Surrogate-model predictions

formula; method; remark; work of separation [J/m²]
Ag2MoO4(110) [Fd-3m]/MgF2(110) [P4_2/mnm]; ML-estimated r2SCAN+rVV10; -; 0.62
Au(100) [Fm-3m]/AgGaTe2(110) [I-42d]; ML-estimated r2SCAN+rVV10; this method failed a lab check: work of separation; 1.26
Ti2AlC(0001) [P6_3/mmc]/HfGeTe4(010) [Cmc2_1]; ML-estimated r2SCAN+rVV10; this method failed a lab check: work of separation; 2.72
Sr(10-11) [P6_3/mmc]/SrCl2(110) [Fm-3m]; ML-estimated r2SCAN+rVV10; this method failed a lab check: work of separation; 0.43